Estimated by a model fitted to DFT

crystal & theory & remark & W$_{sep}$ [J m-2] \\
\hline
BaMoO$_3$ (100) [Pm$\bar{3}$m]/TaIr$_3$ (111) [Pm$\bar{3}$m] stack & estimated r2SCAN+rVV10 & - & 2.79 \\
Ce(001) on Ti2N(101) (anti-rutile structure) & estimated r2SCAN+rVV10 & this method has passed no lab check, and failed one on pairs that react & 2.8 \\
LaRh$_2$ (110) [Fd$\bar{3}$m]/Zr$_3$Si (110) [P4$_2$/n] stack & estimated r2SCAN+rVV10 & - & 4.34 \\
I4/mmm In(110) on P4/nmm CuMnAs(001) & estimated r2SCAN+rVV10 & - & 2.11 \\